Rough figures, taken from calculations and perturbed at random

The (Al_Hf + Ta_Hf) complex in ferroelectric orthorhombic hafnium oxide was studied in approximate hybrid DFT (HSE06), where its (2+/+) level relative to the valence band maximum equals -0.07 eV.
Within approximate hybrid DFT (HSE06), the (Si_Hf + Vac_O) complex in hafnon (hafnium silicate) is found to have a (-/2-) level relative to the valence band maximum of 5.51 eV.